Estimates from a network trained on simulations for real and hypothetical materials (not calculations).

## monoclinic NaSr₃AlAs₂Te₂ (P2₁/c, No. 14)
ML-r2SCAN+rVV10 results
predicted band gap: 1.78 eV

## trigonal MnFeIn₂O₆ (P31m, No. 157)
ML-r2SCAN+U results
predicted band gap: 1.14 eV